# Surrogate-model predictions for possibly hypothetical materials (not calculations)

compound, space group, case, functional, remark, result
monoclinic LaIr2P2, "P21/c, No. 14", "Ir–P antisite pair, charge: 0", ML-r²SCAN, -, swap energy ΔE_swap for two nearby atoms 3.35 eV
cubic ZrV2O7, "Pa-3, No. 205", -, ML-HSE06, -, estimated bandgap energy 4.04 eV
LaC2–diamond(100) interface, -, -, ML-r²SCAN, -, interface energy per unit area 3.58 J/m2
fluorite-type MnF2, -, at 300 K, ML-r²SCAN, -, phonon thermal conductivity of the isotopically pure crystal 5.2 W/m-K
orthorhombic Cs3La2ZrCu3Se8, "Cmce, No. 64", -, ML-r2SCAN+rVV10, without LO-TO splitting, highest phonon wavenumber at q = 0 (without LO–TO splitting) 240 cm-1
tetragonal MnRh5S, "P4/mmm, No. 123", -, ML-PBEsol, -, shear modulus G 107 GPa
cubic LiCr2As, "Fm-3m, No. 225", -, ML-r²SCAN, -, electron-phonon resistivity at 300 K 45.4 uOhm cm
tetragonal HgCdTe2(100) [zincblende (110)]/orthorhombic BaCeO3(010) heterostructure, -, -, ML-r2SCAN+rVV10 with HSE06 band edges, -, valence band offset of HgCdTe2 with respect to BaCeO3 1.83 eV
orthorhombic Li3AgS2, "Ibam, No. 72", P_S, ML-r2SCAN+rVV10 with HSE06 band edges, further charges may be stable, acceptor level (0/−) above Ev 1.15 eV
tetragonal MgSiAs2(110) covered by cubic Mg2Ge(111), -, -, ML-r2SCAN+rVV10, this method failed a lab check, work per unit area to separate the interface into two free surfaces 0.81 J/m2
rhombohedral Fe8Al, "R-3, No. 148", -, ML-r²SCAN, -, unscreened plasma frequency 5.23 eV
rhombohedral KIrTe2, "R-3m, No. 166", -, ML-r2SCAN+rVV10, -, conduction-band effective mass 0.32 m₀